Neither calculated nor measured, every value below is a machine-learned model's estimate of what the named method would find. Some random noise has been added.

This section concerns the Ga_Si substitutional defect at an interface site in the amorphous Y0.9Hf0.1O1.55/SiGe3(001) stack (remark: an idealized interface; a learned potential made the glass), whose interface segregation energy (referenced to the dopant inside the semiconductor, negative if the best interface site attracts it) in ML-estimated r2SCAN is 0.3 eV.
With the ML-estimated r2SCAN functional, the dopant segregation energy for Te occupying one Si site at the Si(111) face beneath a layer of Cr (bcc) (remark: an idealized interface) works out to -1.7 eV.
Method: ML-estimated r2SCAN; property: segregation energy (energy change on moving the dopant from inside the semiconductor to its most stable interface site); structure: the Er5Si3/Ge(111) interface with a single Te atom replacing Ge (remark: an idealized interface); value: -4.8 eV.
Checked the ML-estimated r2SCAN segregation energy (final minus initial energy as the dopant leaves the semiconductor interior for the best interface site) for an interstitial C atom at the Si(001) face beneath a layer of amorphous Y0.6B0.4O1.5 (remark: an idealized interface; a learned potential made the glass) and got about 0.0 eV.
For a system consisting of the ZrGe2/Ge(001) heterointerface hosting the Mn_i defect (remark: an idealized interface), the ML-estimated r2SCAN interface segregation energy (lowest-energy interface site minus semiconductor bulk site) is -3.53 eV.
System: a single Ru interstitial located at the Ge(001)/HfSn (relaxed from COD 2310242) boundary (remark: an idealized interface); functional: ML-estimated r2SCAN; interface segregation energy (lowest-energy interface site minus semiconductor bulk site): about -3.31 eV.
The ML-estimated r2SCAN functional places the bulk-to-interface segregation energy for a single Te atom replacing Ge sitting between the Pt2Ge (Fe2P type) film and the Ge(111) surface (remark: an idealized interface) at -1.85 eV.
Question: For Ti at an interstitial site placed at the PdCu3-on-Si(110) interface (remark: an idealized interface), what is the segregation energy in ML-estimated r2SCAN? Answer: -2.5 eV.
The entry for the Co interstitial at the buried interface of CaSi-covered SiGe(001) (remark: an idealized interface) records the ML-estimated r2SCAN segregation energy (final minus initial energy as the dopant leaves the semiconductor interior for the best interface site) as -1.2 eV.
